| Crystal | Symmetry | System | Functional | Remark | Result |
|---|---|---|---|---|---|
| Bi2Lu2Te2O9Cl2 | P1 | - | ML-r²SCAN+U | - | shear modulus 27.1 GPa |
| amorphous silicon magnesium titanium oxide (Mg/(Si+Mg+Ti) = 0.42, Ti/(Si+Mg+Ti) = 0.15) | - | - | ML-HSE06 hybrid DFT | a learned potential made the glass | predicted gap with tail states 4.54 eV |
| Rb2PbTh2Te6 | C2/m | at 300 K | ML-r²SCAN+rVV10 | - | isotopically pure lattice thermal conductivity 0.83 W/(m K) |
| interface between RhTi and a-HfO2, with 4.5 O/nm² at the interface | - | - | ML-r2SCAN meta-GGA | a learned potential made the glass | unrelaxed work of separation 3.78 J/m² |
| NiFe3C | R-3m | - | ML-r2SCAN meta-GGA | - | shear modulus 75 GPa |
| TiBaO3(010) surface | Fmm2 | from the bulk band edges | ML-HSE06 hybrid DFT | - | ionization energy 6.61 eV |
| Al(001) on KBr(110) (rock salt structure) | - | - | ML-r²SCAN+rVV10 | this method failed a lab check | work of separation 0.29 J/m² |
| AlMg2CaSrLiN4 | P2/m | - | ML-r2SCAN meta-GGA | - | electronic permittivity by r2SCAN 5.09 |
| amorphous tantalum silicon titanium oxide (Si/(Ta+Si+Ti) = 0.24, Ti/(Ta+Si+Ti) = 0.17) | - | - | ML-r²SCAN with HSE06's shift | a learned potential made the glass; this method failed a lab check | predicted Tauc gap 4.55 eV |
| a-Te-Ge-In (33 at.% Ge and 28 at.% In, balance Te) | - | - | ML-r²SCAN+rVV10 | a learned potential made the glass | density 5.83 g/cm³ |
| SnCdAg2SeS3 | Cm | H_i | ML-r²SCAN+rVV10 with HSE06 band edges | further charges may be stable | transition level above valence band (+1/0) 1.09 eV |
| amorphous titanium tungsten niobium silicon oxide (W/(Ti+W+Nb+Si) = 0.23, Nb/(Ti+W+Nb+Si) = 0.14, Si/(Ti+W+Nb+Si) = 0.07) | - | - | ML-r2SCAN meta-GGA | a learned potential made the glass | static dielectric constant 19.4 |
| Cu3Al (100) on top of NbB (010) | - | - | ML-r²SCAN+rVV10 | this method failed a lab check | work of separation 3.89 J/m² |
| Ce4Al18Pt3Rh3 | R3m | neutral Ce vacancy, Ce-rich | ML-r2SCAN meta-GGA | - | formation energy 3.39 eV |
| Cu3Fe3Zn3S7(0001) surface | P3221 | - | ML-r2SCAN meta-GGA | - | work function 5.10 eV |
| AlNbO4 | Pbcn | - | ML-HSE06 hybrid DFT | - | predicted band gap 4.34 eV |